Calculated results with some random noise added

approximate HSE06 predicts that the complex formed by a nitrogen-for-oxygen substitution and a magnesium-site vacancy (N(O)–V(Mg)) in B1 MgO (remark: N_O–v_Mg can rearrange into a lower defect) has an Eb (positive = bound) for (N(O)-V(Mg))^{-} formed from N(O)^{+} + V(Mg)^{2-} of 1.53 eV.
approximate HSE06 predicts that the complex formed by a boron-for-aluminum substitution and a silicon-for-aluminum substitution (B(Al)–Si(Al)) in wurtzite AlN has an Eb (positive = bound) for (B(Al)-Si(Al))^{-} formed from B(Al)^{0} + Si(Al)^{-} of 0.68 eV.